Values estimated by a neural network (not first-principles results).

rubidium palladium bromide (Rb2PdBr6) in I4/m, No. 87 was studied in ML-r2SCAN+rVV10 and r2SCAN, where its strongest infrared line's intensity equals 160 km/mol.